{"formula": "FeO₄Rb₂Sb", "sg": "Pca2₁", "xc": "ML-r2SCAN+rVV10", "ΔH_f [eV/atom]": -1.72}
{"formula": "c-BN(001) contacted by MgY", "xc": "ML-r2SCAN with HSE06 band edges", "remark": "this method failed a lab check", "Schottky barrier height for electrons [eV]": 3.32}